{"compound": "YCo5(0001) on SrO2(001)", "method": "ML-r²SCAN+rVV10", "remark": "this method failed a lab check", "work of separation [J/m²]": 5.53}
{"compound": "R3m MoS2(0001) on P-4m2 AlGaAs2(001) [zincblende (100)]", "method": "ML-r²SCAN+rVV10", "remark": "this method failed a lab check", "work of separation [J/m²]": 0.34}
{"compound": "P42/mnm TiO2(100) on P-3m1 Nd2O3(0001)", "method": "ML-r²SCAN+rVV10", "remark": "this method failed a lab check", "work of separation [J/m²]": 1.39}
{"compound": "GeSe(100) on α-W(110)", "method": "ML-r²SCAN+rVV10", "remark": "this method failed a lab check", "work of separation [J/m²]": 2.48}
{"compound": "BaSnF6(01-12) on HfPdSn(110)", "method": "ML-r²SCAN+rVV10", "remark": "this method failed a lab check", "work of separation [J/m²]": 1.76}
{"compound": "Ba2SnO4(001) on SnO2(100)", "method": "ML-r²SCAN+rVV10", "remark": "this method failed a lab check", "work of separation [J/m²]": 0.49}
{"compound": "Al(100) on tetragonal ZrO2(100), coincidence cell 2", "method": "ML-r²SCAN+rVV10", "remark": "this method failed a lab check", "work of separation [J/m²]": 1.18}
{"compound": "P4/mmm CoPt(001) on Cmm2 V2MoO8(100)", "method": "ML-r²SCAN+rVV10", "remark": "this method failed a lab check", "work of separation [J/m²]": 2.71}